Estimates, from a fitted model

# ML-estimated bandgap [eV]
FeI1.98Br0.02 4.89
Ho2Al4S9 3.16
Tl2NbCu0.99Ni0.01Se4 1.58
Ba3P3N7 4.09
Mn0.61Co0.39O 2.97
Ba0.3Mg0.7SnGe3O9 4.73
Cs0.3Rb0.7HgC3S3N3 3.39
K2Sr3Tl2Cr2Te8 0.77
tristrontium dinitride 0.99
Cs2PdS2 1.83
EuZrS2.82Se0.18 1.21
MnSe0.67O0.33 2.58
Er2InS4I 2.23
HfInCuTe4 0.54
K4Hf2Si3O12 6.41
Na2TiS3 1.84
CsSmCdSe2.4O0.6 2.57
Fe32Ir6I21 (P31m, trigonal) 1.27
DyFe3Bi4O12 2.11
Sr0.75Ca3.25PdO6 2.19
Li0.85Ag0.15Zn2O2 2.91
BSbS4 2.38
CuIn0.07Al0.93Se2 2.52
LiZn0.95Cd0.05As 1.39
Li2ErNO5 4.27
R-3m TlSbTeS 0.56
Ga0.46In0.54P (F-43m, cubic) 1.89
Sr0.96Eu0.04Se 3.45
RbGdP2O7 6.44
Ga2GeSnSe6 1.74
Cs2SrGe2Se6 2.22
MgAl0.6Ga1.4S4 3.61